| crystal | space group | system | method | E_m [eV] |
|---|---|---|---|---|
| SnAgLa3S7 | #173 | Ag interstitial migration, ion charge: 1, path: the easiest | ML-r2SCAN on a learned potential's paths | 0.28 |
| GaZnPtPd | #216 | Pt interstitial migration, path: the easiest | ML-r2SCAN on a learned potential's paths | 0.36 |
| Ti3Cd2O8 | #5 | Cd interstitial migration, ion charge: 2, path: the easiest | ML-r2SCAN on a learned potential's paths | 0.63 |
| Gd3GaS6 | Cmc21 | Gd migration by the vacancy mechanism, charge: 3, path: the easiest | ML-r2SCAN on a learned potential's paths | 1.51 |
| Bi2SeO2 | #71 | Bi interstitial migration, ion charge: 3, path: the easiest | ML-r2SCAN+rVV10 on a learned potential's paths | 0.58 |
| Sr2MgWO6 (strontium magnesium tungstate) | #14 | Mg interstitial migration, ion charge: 2, path: the easiest | ML-r2SCAN on a learned potential's paths | 0.87 |
| Rh5FrS8 | #12 | Rh vacancy migration, ion charge: 1, path: the easiest | ML-HSE06 on a learned potential's paths | 1.95 |
| NiGe2 | I4/mcm | Ni migration by the vacancy mechanism, path: the easiest | ML-r2SCAN on a learned potential's paths | 1.09 |
| Hg8Zn7NiO16 | C2/m | Hg migration by the vacancy mechanism, charge: 3, path: the easiest | ML-HSE06 on a learned potential's paths | 0.86 |
| CaSb2H2F14 | #14 | Sb vacancy migration, ion charge: 2, path: the easiest | ML-HSE06 on a learned potential's paths | 1.84 |
| NB2 | #141 | B interstitial migration, path: the easiest | ML-r2SCAN on a learned potential's paths | 0.56 |
| LaY3O6 | Ia-3 | La migration by the interstitial mechanism, charge: 3, path: the easiest | ML-r2SCAN on a learned potential's paths | 1.04 |
| Cs2S3 (dicesium trisulfide) | #36 | Cs vacancy migration, ion charge: 1, path: the easiest | ML-r2SCAN+rVV10 on a learned potential's paths | 0.33 |
| LaTaO4 | C2/c | La migration by the vacancy mechanism, charge: 3, path: the easiest | ML-HSE06 on a learned potential's paths | 2.50 |
| Sn2Ni9Ge | #123 | Ni vacancy migration, path: the easiest | ML-r2SCAN on a learned potential's paths | 1.17 |
| Ga2Sc | #70 | Ga interstitial migration, path: the easiest | ML-r2SCAN on a learned potential's paths | 0.21 |
| La2Ge2BiPd2Pt4 | #216 | Pt vacancy migration, path: the easiest | ML-r2SCAN on a learned potential's paths | 0.97 |
| orthorhombic perovskite yttrium scandate | - | Y vacancy migration, ion charge: 3, path: the easiest | ML-r2SCAN on a learned potential's paths | 3.36 |
| Mg4Te3O | #215 | Mg interstitial migration, ion charge: 2, path: the easiest | ML-r2SCAN+rVV10 on a learned potential's paths | 0.78 |
| MoCu2O4 | #220 | Mo vacancy migration, ion charge: 2, path: the easiest | ML-r2SCAN on a learned potential's paths | 1.62 |
| CdGaPS | R3m | Cd migration by the vacancy mechanism, charge: 2, path: the easiest | ML-HSE06 on a learned potential's paths | 0.84 |
| Sr2Ge7O16 | #117 | Sr vacancy migration, ion charge: 2, path: the easiest | ML-r2SCAN on a learned potential's paths | 1.53 |
| Ge2Te3O10 | #135 | O vacancy migration, ion charge: 2, path: the easiest | ML-HSE06 on a learned potential's paths | 0.69 |
| SnNb2O6 (tin niobate) | #15 | Sn vacancy migration, ion charge: 2, path: the easiest | ML-HSE06 on a learned potential's paths | 1.31 |